Estimates for ideal, clean interfaces

1. PtP₂(100)/CuGaO₂(011̄2) interface: ML-predicted r2SCAN+rVV10 ideal work of separation 1.14 J/m2
2. Pd₅B₂(100)/NiSi(001) interface: ML-predicted r2SCAN+rVV10 ideal work of separation 3.71 J/m2
3. Zr₅Al₃C(101̄0)/ZrRu(110) interface: ML-predicted r2SCAN+rVV10 ideal work of separation 4.26 J/m2
4. Pbcn Mo2C(111) on I41md NbAs(101): ML-predicted r2SCAN+rVV10 ideal work of separation 3.44 J/m2
5. La₂BiO₂(103)/FeRh(110) interface: ML-predicted r2SCAN+rVV10 ideal work of separation 1.77 J/m2
6. NiSi(001)/ZnSnF₆(011̄2) interface: ML-predicted r2SCAN+rVV10 (remark: this method failed a lab check: work of separation) ideal work of separation 0.79 J/m2
7. Fm-3m Fe3Al(100) on Fm-3m Pt(111): ML-predicted r2SCAN+rVV10 ideal work of separation 5.01 J/m2
8. Ir₂P(110)/Mg₂Si(110) interface: ML-predicted r2SCAN+rVV10 (remark: this method failed a lab check: work of separation) ideal work of separation 3 J/m2
9. Sc₅Si₃(101̄0)/MgAl₂O₄(110) interface: ML-predicted r2SCAN+rVV10 (remark: this method failed a lab check: work of separation) ideal work of separation 2.51 J/m2
10. Nb(110)/Cu(100) interface: ML-predicted r2SCAN+rVV10 ideal work of separation 3.67 J/m2
11. Sb(0001) bonded to TiAl-ended antiperovskite-type Ti₃AlC(111): ML-predicted r2SCAN+rVV10 (remark: this method has passed no lab check, and failed one on pairs that react) ideal work of separation 1.89 J/m2
12. Pm-3m PrB6(111) on Cmcm CrB(010): ML-predicted r2SCAN+rVV10 ideal work of separation 3.41 J/m2
13. I4/mmm Bi2O2Se(101) on C2/m In2Si2O7(110): ML-predicted r2SCAN+rVV10 ideal work of separation 0.64 J/m2
14. Bi₂Sn₂O₇(110)/La₂Hf₂O₇(110) interface: ML-predicted r2SCAN+rVV10 ideal work of separation 2.56 J/m2
15. ScSb(100)/Na₄OI₂(001) interface: ML-predicted r2SCAN+rVV10 (remark: this method failed a lab check: work of separation) ideal work of separation 0.25 J/m2
16. Ru(101̄0)/GdNbO₄(110) interface: ML-predicted r2SCAN+rVV10 (remark: this method failed a lab check: work of separation) ideal work of separation 1.35 J/m2
17. MnPt(101)/YCo₅(101̄0) interface: ML-predicted r2SCAN+rVV10 ideal work of separation 3.7 J/m2
18. hexagonal YSi₂(101̄0)/YSF(101̄0) interface: ML-predicted r2SCAN+rVV10 (remark: this method failed a lab check: work of separation) ideal work of separation 0.38 J/m2
19. CrO₂(110)/VB(010) interface: ML-predicted r2SCAN+rVV10 ideal work of separation 4.05 J/m2
20. LaOF(100)/ZnSe(110) interface: ML-predicted r2SCAN+rVV10 ideal work of separation 1.18 J/m2
21. Fe(110) bonded to K2NiF4-type Sr₂TiO₄(001): ML-predicted r2SCAN+rVV10 (remark: this method failed a lab check: a work of adhesion's change between two substrates) ideal work of separation 1.12 J/m2
22. Ta₃B₂(110)/BaMg₂P₂(101̄1) interface: ML-predicted r2SCAN+rVV10 (remark: this method failed a lab check: work of separation) ideal work of separation 2.02 J/m2
23. Hf₂Te(001)/YbIn(110) interface: ML-predicted r2SCAN+rVV10 ideal work of separation 1.32 J/m2
24. Cmcm HfSi2(001) on P63mc AlN(11-20): ML-predicted r2SCAN+rVV10 (remark: this method failed a lab check: work of separation) ideal work of separation 2.03 J/m2